Estimates, from a fitted model

The accepted ML-estimated band gap of Zn3Fe2Bi3P5O10 is 0.50 electron volts.
Per our discussion, C3TaH19Cs19Hg7N4Se19 (No. 63) has an ML-estimated band gap of 2.15 eV.
Y2ZrSe5 (No. 62) shows an ML-estimated band gap of around 1.01 eV.
Re: ML-estimated energy gap of LiYS2
It's 3.48 eV.
The room-temperature ML-estimated bandgap in YCo0.99Mn0.01O3 is 1.20 eV.
LaGa6O12 displays an ML-estimated band gap of 4.41 eV.
The ML-estimated band gap E_g of Sr3Li2Se4O12 is close to 5.22 eV.
Right, the ML-estimated energy gap of Sn2Se5 is 1.2 electron-volts.